These calculated values have been blurred a little, so none is exact

Crystal & Space group & Case & Theory & Remark & Result \\
\hline
wurtzite GaN & - & Ca on the Ga site paired with substitutional In on the Ga sublattice & approximate HSE06 & - & ε(0/-1) above the valence band maximum 0.4 eV \\
cubic Y2O3 & Ia-3 & interstitial O as a nearest neighbour of substitutional Ge on the Y site & approximate HSE06 & - & transition level above valence band (+2/+1) 0.01 eV \\
anatase TiO2 & - & aluminum replacing a titanium atom & approximate HSE06 & the host may rearrange around Al_Ti(+1) & +1/0 level relative to the VBM 0.88 eV \\
hexagonal La2O3 & P-3m1 & Si_La-V_La complex & approximate HSE06 & the host may rearrange around Si_La–v_La(-4); Si_La–v_La(-4) may not be converged; Si_La–v_La can rearrange into a lower defect & -2/-4 ionization level above the VBM 4.46 eV \\
diamond cubic Si & Fd-3m & Al_Si substitution next to substitutional Au on the Si sublattice & approximate HSE06 & - & thermodynamic 0/-1 level above the valence band 0.71 eV \\
zinc-blende GaAs & - & As at a site normally held by Ga directly beside Cu at a site normally held by Ga & approximate HSE06 & - & 0/-1 level relative to the VBM 1.28 eV \\
HfSiO4 & I41/amd & N occupying one O site as a nearest neighbour of the O monovacancy & approximate HSE06 & - & energy of the +3/+2 transition above the valence band top 0.32 eV \\
alpha-quartz SiO2 & P3221 & B on Si's site next to interstitial K & approximate HSE06 & the host may rearrange around B_Si–K_i(-2); some electrons of B_Si–K_i(-2) may be the host's own & (0/-2) level measured from the valence band maximum 7.33 eV \\
wurtzite AlN & P63mc & Sc on the Al site paired with the N vacancy & approximate HSE06 & - & thermodynamic charge transition level (+2/+1) from the valence band 1.33 eV \\
monoclinic HfO2 & P21/c & 1NN complex of In at a site normally held by Hf with In at a site normally held by Hf & approximate HSE06 & - & location of ε(0/-2) above the valence band edge 1.12 eV \\
cubic GaP & - & complex of a vacant Ga site and Te on the P sublattice at nearest-neighbour separation & approximate HSE06 & - & 0/-1 thermodynamic level (from VBM) 0.29 eV \\
zinc-blende SiGe & - & V_Ge-V_Si complex, an ordered alloy & approximate HSE06 & v_Ge–v_Si can rearrange into a lower defect & transition level above valence band (-1/-2) 1.18 eV \\
beta-Si3N4 & P63/m & C on N's site next to Hf on Si's site & approximate HSE06 & - & transition level above valence band (+1/0) 1.15 eV \\
monoclinic ZrO2 & - & silicon on the zirconium site paired with yttrium on the zirconium site & approximate HSE06 & the host may rearrange around Si_Zr–Y_Zr(+1) & ε(+1/0) above the valence band maximum 0.6 eV \\
2H-WSe2 & P63/mmc & vacancy of W next to interstitial H & approximate HSE06 & - & position of the +1/0 level above the VBM 0.01 eV \\
diamond & - & C monovacancy directly beside Al substituting for C & approximate HSE06 & - & ε(+1/0) − E_V 0.57 eV \\